Estimates, from a fitted model

For each compound: ML-estimated refractive index n; ML-estimated heat of formation [eV per atom]; ML-estimated Debye temperature [K]; ML-estimated rigidity modulus [GPa]
Na2MnSe2 = 2.13 -1.1 221 13.8
K2WS6H4 (Pbca) = 1.97 -0.63 181 6.3
anhydrous sodium alum = 1.55 -2.1 496 34.6
Sb2ZrO7 (C2/m) = 2.00 -2.2 502 87
Dy6PbC2N2O11 = 2.06 -2.8 326 46.3
NiH4(ClO)2 = 1.66 -1.1 329 15.3
YAlCO = 2.68 -1.9 659 104
H2CO3 = 1.47 -1.2 318 8.7
RbInBr4 = 1.70 -1.4 115 5.1
Ca2NdTaO6 = 2.03 -3.5 446 73
Rb3MgBrCl4O3 = 1.59 -1.6 175 7.7
RbBSi3O8 = 1.56 -3.0 542 45.9
La2Gd4S9 = 2.71 -2.4 285 35.9
Se2MoO7 = 2.10 -1.3 285 20.8
CsBaF3 (Pm-3m) = 1.46 -3.6 226 16.8
HgC4Br6 = 1.93 0.12 113 4.32
K0.8Cu0.2I = 1.76 -1.4 133 6.5
NaCS = 1.88 -0.45 280 11.1
Cs3FeF6 = 1.49 -2.9 205 12.1
FeH2CrO5 (C2/c) = 2.09 -1.5 403 26.9
RbBrF2 = 1.54 -1.8 168 8.1
CGaH2LiO5 = 1.59 -1.7 452 26.6
NbRe2PPbO11 = 2.17 -2.1 332 45.6
Rb3Pt2F11 = 1.54 -2.3 201 12.8
BaTb2O4 = 2.01 -3.6 370 61
Co1.3Al1.7O4 = 1.90 -2.7 686 93
CoCuH3ClO3 = 1.84 -1.1 346 21.6
FeCu0.99Mn0.01O2 = 3.23 -1.3 426 46.7
Eu3TiNCl10 = 1.95 -2.2 198 13.4
Ag2MnF4 = 1.68 -1.9 225 15.5
LaBaAlTiO6 = 2.17 -3.5 506 92
SrNdGaO4 (I4mm) = 2.03 -3.1 465 75